WMgZn2O6 in #14, Cu-on-Mg substitution (Cu_{Mg}) / ML-r2SCAN with HSE06 band edges (remark: further charges may be stable) / transition level above valence band (0/-1) 3.19 eV
TbPO4 in I41/amd, Mg on Tb's site / ML-r2SCAN with HSE06 band edges (remark: further charges may be stable; 4f levels left out) / transition level above valence band (0/-1) 1.26 eV